Crystal	Functional	Remark	Result
junction between GaAs1−xSbx (x = 0.5) and In0.6875Al0.3125As0.5625Sb0.4375 on a (001) InAs substrate	ML-HSE06+SOC	this method failed a lab check	conduction band lineup (In0.6875Al0.3125As0.5625Sb0.4375 measured from GaAs0.5Sb0.5) 0.14 eV
junction between InxGa1−xAs (x = 0.5) and In0.5Ga0.5As0.8125P0.1875 on a (001) GaAs substrate	ML-HSE06+SOC	this method failed a lab check	conduction band lineup (In0.5Ga0.5As0.8125P0.1875 measured from In0.5Ga0.5As) 0.10 eV
InAs/In0.4375Ga0.5625P0.4375Sb0.5625 on GaSb(001)	ML-HSE06+SOC	this method failed a lab check	conduction band lineup (In0.4375Ga0.5625P0.4375Sb0.5625 measured from InAs) 0.60 eV
junction between AlP and AlxGa1−xAs (x = 0.5) on a (110) AlP substrate	ML-HSE06+SOC	this method failed a lab check	conduction band lineup (Al0.5Ga0.5As measured from AlP) 0.25 eV
In0.6875Ga0.3125P/In0.375Al0.625P on InP(110)	ML-HSE06+SOC	this method failed a lab check	conduction band lineup (In0.375Al0.625P measured from In0.6875Ga0.3125P) 0.32 eV
In0.375Ga0.625As0.4375Sb0.5625/InAs on InP(001)	ML-HSE06+SOC	this method failed a lab check	conduction band lineup (InAs measured from In0.375Ga0.625As0.4375Sb0.5625) -0.53 eV
In0.8125Ga0.1875As0.375P0.625/In0.8125Al0.1875Sb0.3125P0.6875 on In0.25Al0.75As(001)	ML-HSE06+SOC	this method failed a lab check	conduction band lineup (In0.8125Al0.1875Sb0.3125P0.6875 measured from In0.8125Ga0.1875As0.375P0.625) 0.37 eV
In0.9375Ga0.0625As/CdSe on In0.375Al0.625As(001)	ML-HSE06+SOC	this method failed a lab check	conduction band lineup (CdSe measured from In0.9375Ga0.0625As) 0.11 eV
Si0.9375Sn0.0625/Si0.875Sn0.125 on AlAs0.75P0.25(110)	ML-HSE06+SOC	this method failed a lab check	conduction band lineup (Si0.875Sn0.125 measured from Si0.9375Sn0.0625) 0.00 eV
Si0.125Ge0.875/Ge on Si0.75Ge0.25(001)	ML-HSE06+SOC	this method failed a lab check	conduction band lineup (Ge measured from Si0.125Ge0.875) 0.05 eV
junction between Hg0.5625Zn0.3125Cd0.125S0.125Se0.875 and In0.1875Al0.75Ga0.0625As0.5Sb0.5 on a (001) In0.75Al0.25As substrate	ML-HSE06+SOC	this method failed a lab check	conduction band lineup (In0.1875Al0.75Ga0.0625As0.5Sb0.5 measured from Hg0.5625Zn0.3125Cd0.125S0.125Se0.875) 1.44 eV
junction between GaSb and HgxMg1−xSe (x = 0.6875) on a (001) In0.5Ga0.5As substrate	ML-HSE06+SOC	this method failed a lab check	conduction band lineup (Hg0.6875Mg0.3125Se measured from GaSb) -1.17 eV
junction between InxGa1−xP (x = 0.5) and In0.25Ga0.75As0.6875P0.3125 on a (001) In0.25Al0.75As substrate	ML-HSE06+SOC	this method failed a lab check	conduction band lineup (In0.25Ga0.75As0.6875P0.3125 measured from In0.5Ga0.5P) -0.26 eV
junction between In0.375Ga0.625As0.75P0.25 and Al0.25Ga0.75As0.125P0.875 on a (001) GaP substrate	ML-HSE06+SOC	this method failed a lab check	conduction band lineup (Al0.25Ga0.75As0.125P0.875 measured from In0.375Ga0.625As0.75P0.25) 0.23 eV
junction between GaAs and InAs1−xPx (x = 0.5) on a (110) GaSb substrate	ML-HSE06+SOC	this method failed a lab check	conduction band lineup (InAs0.5P0.5 measured from GaAs) 0.19 eV
junction between GaAs1−xPx (x = 0.125) and HgxMg1−xS (x = 0.5625) on a (001) InP substrate	ML-HSE06+SOC	this method failed a lab check	conduction band lineup (Hg0.5625Mg0.4375S measured from GaAs0.875P0.125) -0.39 eV
junction between GaAs and MgS1−xSex (x = 0.1875) on a (001) GaAs substrate	ML-HSE06+SOC	this method failed a lab check	conduction band lineup (MgS0.8125Se0.1875 measured from GaAs) 0.48 eV
AlAs/In0.6875Al0.125Ga0.1875As on InP(001)	ML-HSE06+SOC	this method failed a lab check	conduction band lineup (In0.6875Al0.125Ga0.1875As measured from AlAs) -0.57 eV
junction between GaAs0.5625P0.125Sb0.3125 and In0.625Al0.3125Ga0.0625As on a (001) InP substrate	ML-HSE06+SOC	this method failed a lab check	conduction band lineup (In0.625Al0.3125Ga0.0625As measured from GaAs0.5625P0.125Sb0.3125) -0.12 eV
junction between InxGa1−xAs (x = 0.8125) and InxAl1−xAs (x = 0.3125) on a (001) InP substrate	ML-HSE06+SOC	this method failed a lab check	conduction band lineup (In0.3125Al0.6875As measured from In0.8125Ga0.1875As) 0.93 eV
junction between AlxGa1−xSb (x = 0.375) and In0.25Al0.75As0.625Sb0.375 on a (001) InP0.75Sb0.25 substrate	ML-HSE06+SOC	this method failed a lab check	conduction band lineup (In0.25Al0.75As0.625Sb0.375 measured from Al0.375Ga0.625Sb) -0.18 eV
InSb/In0.8125Al0.1875Sb on In0.625Al0.375Sb(001)	ML-HSE06+SOC	this method failed a lab check	conduction band lineup (In0.8125Al0.1875Sb measured from InSb) 0.20 eV
GaP0.1875Sb0.8125/Hg0.4375Zn0.25Mg0.3125S0.3125Se0.6875 on GaAs(001)	ML-HSE06+SOC	this method failed a lab check	conduction band lineup (Hg0.4375Zn0.25Mg0.3125S0.3125Se0.6875 measured from GaP0.1875Sb0.8125) -0.76 eV
In0.125Ga0.875As/In0.25Ga0.75As on InP(001)	ML-HSE06+SOC	this method failed a lab check	conduction band lineup (In0.25Ga0.75As measured from In0.125Ga0.875As) -0.05 eV
Si0.21875Ge0.78125/Si0.71875Ge0.25Sn0.03125 on Si(001)	ML-HSE06+SOC	this method failed a lab check	conduction band lineup (Si0.71875Ge0.25Sn0.03125 measured from Si0.21875Ge0.78125) -0.22 eV
In0.5Ga0.5As0.5Sb0.5/Zn0.4375Cd0.5625S0.6875Te0.3125 on InP(110)	ML-HSE06+SOC	this method failed a lab check	conduction band lineup (Zn0.4375Cd0.5625S0.6875Te0.3125 measured from In0.5Ga0.5As0.5Sb0.5) -0.08 eV
junction between AlxGa1−xAs (x = 0.625) and AlxGa1−xAs (x = 0.375) on a (001) GaAs substrate	ML-HSE06+SOC	this method failed a lab check	conduction band lineup (Al0.375Ga0.625As measured from Al0.625Ga0.375As) 0.01 eV
junction between Si1−xGex (x = 0.5625) and Si1−xGex (x = 0.65625) on a (001) Si0.21875Ge0.78125 substrate	ML-HSE06+SOC	this method failed a lab check	conduction band lineup (Si0.34375Ge0.65625 measured from Si0.4375Ge0.5625) 0.10 eV
junction between HgxZn1−xTe (x = 0.4375) and CdTe on a (001) MgTe substrate	ML-HSE06+SOC	this method failed a lab check	conduction band lineup (CdTe measured from Hg0.4375Zn0.5625Te) 0.33 eV
junction between In0.8125Ga0.1875As0.375P0.625 and In0.75Al0.25As0.625P0.375 on a (001) InP substrate	ML-HSE06+SOC	this method failed a lab check	conduction band lineup (In0.75Al0.25As0.625P0.375 measured from In0.8125Ga0.1875As0.375P0.625) 0.19 eV
junction between AlxGa1−xN (x = 0.5) and In0.3125Al0.4375Ga0.25N on a (10−10) Al0.5Ga0.5N substrate	ML-HSE06+SOC	this method failed a lab check	conduction band lineup (In0.3125Al0.4375Ga0.25N measured from Al0.5Ga0.5N) -0.96 eV
junction between InP and InxGa1−xAs (x = 0.375) on a (001) InSb substrate	ML-HSE06+SOC	this method failed a lab check	conduction band lineup (In0.375Ga0.625As measured from InP) -0.40 eV